Neither calculated nor measured, every value below is a machine-learned model's estimate of what the named method would find. Some random noise has been added.

For the Eb (> 0 is attractive) for neutral defects of the molybdenum-sulfur pair (Mo_i–S_i) in diamond cubic silicon, ML-estimated HSE06 yields 0.9 eV.
The predicted sequential binding energy (energy with which the preformed neutral cluster holds one further neutral interstitial) for a complex of one vacancy and three Sn on adjoining lattice sites in diamond cubic Si after capturing the Ta_i defect, using ML-estimated HSE06, is 2.1 eV.
Checked the ML-estimated HSE06 interstitial-to-cluster binding energy for diamond cubic Si (Fd-3m) containing a single Na interstitial attached to a single S3V defect (remark: all defects neutral) and got 3.1 eV.
ML-estimated HSE06 puts the pair binding energy (neutral defects, isolated defects minus complex) for a Fe–Sb defect pair (Fe_Si–Sb_Si) in zinc-blende Si0.5Ge0.5 (F-43m, atomically ordered alloy) at about 1.34 eV.
The ML-estimated HSE06 prediction for the binding energy Eb for neutral pair from neutral constituents (> 0 is attractive) of Zn on Ge's site next to Zr on Ge's site in diamond-cubic Ge (Fd-3m) is 0.9 eV.
For the interstitial trapping energy for a single B interstitial held at a vacancy decorated with two Ge on adjacent substitutional sites in diamond cubic Si (Fd-3m) (remark: all defects neutral), the ML-estimated HSE06 value is 7.0 eV.
In the ML-estimated HSE06 description of interstitial Ni added to a cluster of one Si substituted next to a vacancy in diamond-cubic germanium (Fd-3m, cubic) (remark: all defects neutral), the incremental interstitial binding energy is 3.25 eV.
If you need the Eb (neutral pair from neutral constituents, positive if bound) for the Bᵢ-Ptᵢ associate in diamond cubic elemental silicon (Fd-3m, #227), ML-estimated HSE06 gives about 1.7 eV.
The ML-estimated HSE06 pairing energy for neutral defects (positive if bound) for a defect pair of a Co substitutional and the Hf interstitial in Si (silicon) is about 2.7 eV.
Within the ML-estimated HSE06 approximation, the E_bind for neutral pair from neutral constituents (energy released on pairing) for a N–Sc defect pair (N_{Si}–Sc_{i}) in diamond cubic elemental silicon (Fd-3m) takes the value 2.42 eV.
The entry for a vacancy whose nearest neighbours include one Zn in diamond-cubic Ge (No. 227) after capturing the Au_i defect records the ML-estimated HSE06 neutral-interstitial binding energy as 4.4 eV.
According to ML-estimated HSE06, the interstitial binding energy (relative to the existing neutral cluster and a distant neutral interstitial, positive if bound) for the complex formed when the N interstitial joins the BeV cluster in diamond cubic Si (Fd-3m) equals 4.56 eV.
Within the ML-estimated HSE06 approximation, the E_bind (neutral pair from neutral constituents, energy released on pairing) for the chlorine-bismuth pair (Cl_Si–Bi_Si) in elemental silicon (Si) takes the value 1.6 eV.
Checked the ML-estimated HSE06 total binding energy (neutral cluster relative to all its separate neutral parts, positive if bound) for the NBe3V complex in diamond cubic Si (Fd-3m, no. 227) and got 6.81 eV.
